Estimated by a model fitted to DFT

Formula & Method & Remark & Ideal work of separation [J m⁻²] \\
\hline
Cmcm TiSi2(021) on Fm-3m CaO(100) & surrogate r2SCAN+rVV10 & this method failed a lab check: work of separation & 1 \\
tetragonal AgLaOS(001) on top of cubic barium zirconate (100) & surrogate r2SCAN+rVV10 & - & 1.32 \\
hexagonal zirconium(0001) on top of fluorite-type praseodymium dihydride (110) & surrogate r2SCAN+rVV10 & - & 2.06 \\
tetragonal NaMgAs(101) on top of cubic barium zirconate (100) & surrogate r2SCAN+rVV10 & - & 1.48 \\